compound & symmetry & case & theory & remark & result \\
\hline
TaNi2Ga on Ga2AsSb(110) & - & - & ML-DFT-r2SCAN & - & areal energy density of the interface 0.80 J/m^2 \\
non-crystalline Zr59Ta23Ge18 (at.%) & - & - & ML-r2SCAN+rVV10 & a learned potential made the glass & density 8.53 g/cm³ \\
Na2MoO3S & P21/c, No. 14 & - & ML-DFT-r2SCAN & - & electron effective mass 4.9 mₑ \\
GeAs4Se8 & F-43m & As on Ge's site, in the growth that favours it most & ML-r2SCAN+rVV10 with HSE06 band edges & further charges may be stable & formation energy ΔE_f with the Fermi level at the center of the bandgap 0.35 eV \\
GaHF4 & P21/c, No. 14 & F–H antisite pair, charge: 0 & ML-r2SCAN+rVV10 & - & total energy change on exchanging the positions of two nearby atoms 3.62 eV \\
Sr3Al2As4 & Pnma, No. 62 & - & ML-r2SCAN+rVV10 & - & G-modulus 30.8 GPa \\
BaSr2Nb9Te9(100) surface & P-4m2, No. 115 & - & ML-r2SCAN+rVV10 & - & E_surf 0.79 J/m^2 \\
Ca3Te2S & C2/c & - & ML-r2SCAN and r2SCAN+rVV10 & - & static k value 12.6 \\
Rh (100) (Fm-3m)/SnF4 (001) (I4/mmm) junction & - & - & ML-r2SCAN+rVV10 & this method failed a lab check & interfacial work of separation 0.50 J/m^2 \\
RbCr2Ga2Ag5Se9 & Cc & - & ML-DFT-r2SCAN & - & average lattice thermal conductivity κ_L at 300 K without isotope scattering (Boltzmann transport equation, r2SCAN) 0.33 W/(m·K) \\
Y0.5Bi0.5ScO3/LaIn0.5Lu0.5O3 on BaTiO3(001) & - & - & an ML model of a dielectric-dependent hybrid+SOC & this method failed a lab check & ΔE_c (LaIn0.5Lu0.5O3 relative to Y0.5Bi0.5ScO3) 1.23 eV \\
NiS (11-20) (R3m) deposited on BN (0001) (P63/mmc) & - & - & ML-r2SCAN+rVV10 with HSE06 band edges & this method failed a lab check & n-type barrier height 4.04 eV \\
Ca8MnSn3O16(10-13) surface & P-3m1, No. 164 & - & ML-r2SCAN+U & - & E_surf 1.26 J/m^2 \\
TiNi9Ge2 & P-3m1 & - & ML-DFT-r2SCAN & - & formation energy from the elements -0.29 eV atom⁻¹ \\
CaW(PO4)2 & C2/m & - & ML-r2SCAN+U & - & bulk modulus B 74 GPa \\
CoIn2(021) surface & Cmcm, No. 63 & - & ML-DFT-r2SCAN & - & work function 4.20 eV \\